Estimates for ideal, clean interfaces

Crystal  Functional  Remark  Ideal work of separation [J m-2]
Pm-3m SrMg (111) deposited on P6_3/mmc Hf (10-11)  ML-estimated r²SCAN+rVV10  -  2.12
Fm-3m TaN (100) deposited on Fm-3m KBr (100)  ML-estimated r²SCAN+rVV10  this method failed a lab check: work of separation  0.36